Output of a DFT surrogate for materials that may not exist (not calculations).

rhombohedral Sn2Ru3Zn2 in R3m
functional: ML-r2SCAN meta-GGA
imaginary dielectric function ε_2 (interband only) at 1.25 eV: 30.6

tetragonal Zr2Tl2In2Ga5 in P-4
functional: ML-r2SCAN meta-GGA
imaginary dielectric function ε_2 (interband only) at 1.25 eV: 47.1

MnInSb in P21/c
functional: ML-r2SCAN meta-GGA
imaginary dielectric function ε_2 (interband only) at 1.25 eV: 40.5

Am7GeH8F8 in Im-3m
functional: ML-r2SCAN meta-GGA
imaginary dielectric function ε_2 (interband only) at 1.25 eV: 4.48

orthorhombic ordered Sr0.5Ca0.5Cu2 in Immm
functional: ML-r2SCAN meta-GGA
imaginary dielectric function ε_2 (interband only) at 1.25 eV: 13.6

monoclinic Mn27Fe9Co21Ru7 in C2/m
functional: ML-r2SCAN meta-GGA
imaginary dielectric function ε_2 (interband only) at 1.25 eV: 35.5

tetragonal MgPt2Cu in P4/mmm
functional: ML-r2SCAN meta-GGA
imaginary dielectric function ε_2 (interband only) at 1.25 eV: 21.7

rhombohedral La4Mg3Ga in R-3m
functional: ML-r2SCAN meta-GGA
imaginary dielectric function ε_2 (interband only) at 1.25 eV: 34.1

orthorhombic Sr6ZrAlGa2Ge4 in Imm2
functional: ML-r2SCAN meta-GGA
imaginary dielectric function ε_2 (interband only) at 1.25 eV: 12.2

monoclinic BaPd2P2 in P21/m
functional: ML-r2SCAN meta-GGA
imaginary dielectric function ε_2 (interband only) at 1.25 eV: 18.6

orthorhombic Cu3Ti in Pnma
functional: ML-r2SCAN meta-GGA
imaginary dielectric function ε_2 (interband only) at 1.25 eV: 31.5

Ti2Zn3Cu4O3 in P-31m
functional: ML-r2SCAN meta-GGA
imaginary dielectric function ε_2 (interband only) at 1.25 eV: 25.2